At the ML-r2SCAN+rVV10 with HSE06 band edges level, a Te vacancy in thallium tin telluride (Tl2SnTe3) (space group Pnma) (in the growth limit that most favours this defect) (remark: further charges may be stable) shows a ΔH_f (E_F = E_VBM + E_g/2) of 0.78 eV.